# Learned estimates of DFT results for known or invented materials (not simulated directly)

According to ML-r2SCAN, amorphous Ga77Ge16Zn7 oxide (remark: a learned potential made the glass) has an εs of 10.9. According to ML-r2SCAN, amorphous 66.7TeO2–18Ta2O5–15.3In2O3 (mol%) (remark: a learned potential made the glass) has an εs of 18.8. According to ML-r2SCAN, amorphous 51La2O3–27Nb2O5–22Ta2O5 (mol%) (remark: a learned potential made the glass) has an εs of 22.0. At the ML-r2SCAN level, amorphous 59Al2O3–41Ta2O5 (mol%) (remark: a learned potential made the glass) shows an εs of 11.9. At the ML-r2SCAN level, amorphous Zr0.42Hf0.36La0.22O1.569N0.214 (remark: a learned potential made the glass) shows an εs of 23.6. At the ML-r2SCAN level, amorphous Si0.66Mg0.34O1.4N0.173 (remark: a learned potential made the glass) shows an εs of 6.51. According to ML-r2SCAN, amorphous Ag26Ge27S33Si14 (remark: a learned potential made the glass) has an εs of 19.4. At the ML-r2SCAN level, amorphous 81.3SnO2–9.9Ga2O3–8.8ZnO (mol%) (remark: a learned potential made the glass) shows an εs of 14.2. At the ML-r2SCAN level, amorphous 64.9SnO2–28.4Al2O3–6.8In2O3 (mol%) (remark: a learned potential made the glass) shows an εs of 12.5. At the ML-r2SCAN level, amorphous Sb35Ge20P11Se34 (remark: a learned potential made the glass) shows an εs of 27.2. According to ML-r2SCAN, amorphous Ge42S29Te15Se14 (remark: a learned potential made the glass) has an εs of 14.7. At the ML-r2SCAN level, amorphous Zr93Co7 oxide (remark: a learned potential made the glass) shows an εs of 23.8. According to ML-r2SCAN, amorphous Zn63As22In15 oxide (remark: a learned potential made the glass) has an εs of 12.5. At the ML-r2SCAN level, amorphous B0.84Al0.16O0.191N0.872 (remark: a learned potential made the glass) shows an εs of 6.62. According to ML-r2SCAN, amorphous 57Al2O3–36B2O3–7P2O5 (mol%) (remark: a learned potential made the glass) has an εs of 6.04. At the ML-r2SCAN level, amorphous As38Te42Se20 (remark: a learned potential made the glass) shows an εs of 20.7. According to ML-r2SCAN, amorphous Si29B43N13C15 at 2.428 g/cm³ (remark: a learned potential made the glass) has an εs of 15.5. According to ML-r2SCAN, amorphous Sn62Si20Mg18 oxide (remark: a learned potential made the glass) has an εs of 11.8. According to ML-r2SCAN, amorphous W91Fe9 oxide (remark: a learned potential made the glass) has an εs of 12.1. At the ML-r2SCAN level, amorphous 68TiO2–32HfO2 (mol%) (remark: a learned potential made the glass) shows an εs of 26.3. At the ML-r2SCAN level, amorphous In43Sn26Ga24Al7 oxide (remark: a learned potential made the glass) shows an εs of 14.3. According to ML-r2SCAN, amorphous Si0.94Zr0.06ON0.667 (remark: a learned potential made the glass) has an εs of 6.35. According to ML-r2SCAN, amorphous B0.69Sc0.26Si0.05O1.37N0.103 (remark: a learned potential made the glass) has an εs of 7.19. At the ML-r2SCAN level, amorphous 34.2Ga2O3–65.8ZnO (mol%) (remark: a learned potential made the glass) shows an εs of 11.9. According to ML-r2SCAN, amorphous 47.7Al2O3–43.8SiO2–8.6B2O3 (mol%) (remark: a learned potential made the glass) has an εs of 6.38. According to ML-r2SCAN, amorphous Hf0.81Lu0.13Si0.06O1.632N0.202 (remark: a learned potential made the glass) has an εs of 18.8. According to ML-r2SCAN, amorphous Co36B30Ge17Sc17 oxide (remark: a learned potential made the glass) has an εs of 9.7. According to ML-r2SCAN, amorphous P10Se67S23 (remark: a learned potential made the glass) has an εs of 7.46. At the ML-r2SCAN level, amorphous 67GeO2–13.6Nb2O5–19.3SiO2 (mol%) (remark: a learned potential made the glass) shows an εs of 7.25. At the ML-r2SCAN level, amorphous P34La47Se19 (remark: a learned potential made the glass) shows an εs of 23.1. At the ML-r2SCAN level, amorphous 41.2Bi2O3–29WO3–11.5La2O3–18.3TeO2 (mol%) (remark: a learned potential made the glass) shows an εs of 22.4. According to ML-r2SCAN, amorphous Si39Mg32Al29 oxide (remark: a learned potential made the glass) has an εs of 6.96.